Machine-learning estimates, not calculations

Crystal  Method  Remark  Work of separation (WoS) [J/m2]
η′-Cu6Sn5(100) on a cubic NbO(110) substrate  surrogate r2SCAN+rVV10  -  1.98
R-3m Ba3P2O8(0001) on Pnma PbBr2(001)  surrogate r2SCAN+rVV10  -  0.29
tetragonal CoPt(100) on a tetragonal Ba2SnO4(001) substrate  surrogate r2SCAN+rVV10  this method failed a lab check: work of separation  0.77
P63/mmc PdTe(0001) on Pnma GeSe(001)  surrogate r2SCAN+rVV10  this method failed a lab check: work of separation  0.93
hexagonal La(0001) on an enargite-type Cu3PSe4(010) substrate  surrogate r2SCAN+rVV10  this method failed a lab check: work of separation  3.05
P4/mmm TiAlN2(001) [rock salt (100)] on F-43m GaSb(100)  surrogate r2SCAN+rVV10  this method failed a lab check: work of separation  1.28
Cmcm HfGe2(010) on F-43m BN(111)B  surrogate r2SCAN+rVV10  this method failed a lab check: work of separation  2.6
tetragonal MoO2(001) on a rhombohedral NaTmS2(10-14) substrate  surrogate r2SCAN+rVV10  this method failed a lab check: work of separation  1.13